Values estimated by a neural network for real and hypothetical materials (not simulated directly)

Formula & Symmetry & Case & Functional & Remark & Result \\
\hline
Ba$_{2}$ZnIn & Fm-3m, No. 225 & zinc–barium anti-site defect pair, charge: 0 & ML-DFT-r2SCAN & - & swap energy ΔE$_{swap}$ for two nearby atoms 1.9 eV \\
Pnma Ca2Ge(100) on P63/mmc BN(0001) & - & - & ML-r2SCAN+rVV10 with HSE06 band edges & - & valence band offset E$_{v}$(Ca$_{2}$Ge) − E$_{v}$(BN) 4.8 eV \\
a-Al$_{0.5}$Sn$_{0.5}$O$_{1.5}$N$_{0.17}$ deposited on Ge$_{7}$Sn & - & - & ML-r2SCAN with hybrid band edges & a learned potential made the glass; this method failed a lab check & ΔE$_{c}$ (Al$_{0.5}$Sn$_{0.5}$O$_{1.5}$N$_{0.17}$ relative to Ge$_{7}$Sn) 0.8 eV \\
Lu$_{24}$W$_{32}$C$_{39}$ & R-3m, No. 166 & - & ML-DFT-r2SCAN & - & bulk modulus B$_{0}$ 228 GPa \\
potassium hexafluoroyttrate & P2$_{1}$/c, No. 14 & (31-2) facet & ML-r2SCAN+rVV10 & - & surface energy 0.4 J m⁻² \\
Sr$_{3}$SnSe$_{3}$S & R3m, No. 160 & - & ML-r2SCAN+rVV10 & - & bulk modulus B$_{0}$ 44 GPa \\
KY$_{2}$Ag$_{3}$GeSeS$_{6}$ & R3m, No. 160 & - & ML-r2SCAN+rVV10 & - & estimated E$_{gap}$ 0.5 eV \\
CaPt$_{4}$O$_{5}$ & Pmmm, No. 47 & - & ML-r2SCAN+rVV10 & - & formation energy -1.1 eV per atom \\
Al$_{4}$RuPt$_{9}$Rh & P4$_{2}$/mnm, No. 136 & - & ML-DFT-r2SCAN & - & Drude plasma frequency 3.5 eV \\
Sr$_{2}$YCu$_{2}$TaO$_{8}$ & P4/mmm, No. 123 & - & ML-DFT-r2SCAN & - & m$_{h}$* 0.5 mₑ \\
magnesium nitride & P6$_{3}$/mmc, No. 194 & (10-10) facet & ML-DFT-r2SCAN & - & ionization potential (IP) 3.7 eV \\
Ag$_{3}$InF$_{6}$ & I4/mmm, No. 139 & - & ML-r2SCAN+U & - & formation energy -1.8 eV per atom \\